amorphous Ge24Sb9Se25Te42
functional: ML-r2SCAN+rVV10
remark: a learned potential made the glass
formation energy: -0.04 eV/atom